Machine-learning estimates for real and hypothetical materials (not calculations):

Task: estimate the ML-HSE06 result for Mg7HgZn56O64 in Cm, No. 8.
Answer: predicted band-gap energy 2.5 eV

Q: What does ML-HSE06 give for C10H16MgO14 in P2/m, No. 10?
A: The predicted band-gap energy is 4.0 eV.

Q: What does ML-HSE06 give for MnNiP4 in P2/m, No. 10?
A: The predicted band-gap energy is 0.0 eV.

Q: What does ML-HSE06 give for Cd2SbI2 in I-42m, No. 121?
A: The predicted band-gap energy is 1.6 eV.

Task: estimate the ML-HSE06 result for Y3AlSb4 in P6_3/mmc, No. 194.
Answer: predicted band-gap energy 0.0 eV

Q: What does ML-HSE06 give for Rb3KAu6S5 in P31m, No. 157?
A: The predicted band-gap energy is 3.1 eV.

Q: What does ML-HSE06 give for Cs2NpO2Te2 in C2/m, No. 12?
A: The predicted band-gap energy is 1.4 eV.

Q: What does ML-HSE06 give for RbCdF3 in R3c, No. 161?
A: The predicted band-gap energy is 5.5 eV.

Task: estimate the ML-G0W0 with spin-orbit coupling result for Nd2Tm2SnGeO10 in P-1, No. 2 (remark: 4f levels left out).
Answer: predicted band-gap energy 5.7 eV

Task: estimate the ML-HSEsol result for Ca2Si3O8 in C2/m, No. 12.
Answer: predicted band-gap energy 6.5 eV

Q: What does ML-HSE06 give for La2Zr2Tl2Si3O14 in C2/c?
A: The predicted band-gap energy is 4.7 eV.

Q: What does ML-HSE06 give for TlIn2CuF6 in R-3?
A: The predicted band-gap energy is 2.0 eV.

Q: What does ML-HSE06 give for K3Y2MgBiWO9 in P-1?
A: The predicted band-gap energy is 1.3 eV.

Q: What does ML-HSE06 give for Ag3LaAc2S6 in C2/m, No. 12?
A: The predicted band-gap energy is 2.9 eV.

Q: What does ML-HSE06+D3 give for CaLaTi2CrN2O13 in C2/c, No. 15?
A: The predicted band-gap energy is 3.5 eV.

Q: What does ML-DD-r2SCANH with spin-orbit coupling give for Ba2AlAtO6 in Fm-3m, No. 225?
A: The predicted band-gap energy is 2.9 eV.